# Approximate values from a learned model for materials that may not exist

[ML-r²SCAN] Bi (elemental bismuth) (Fm-3m), isolated Ga solute atom: impurity solution energy relative to its pure element = 0.43 eV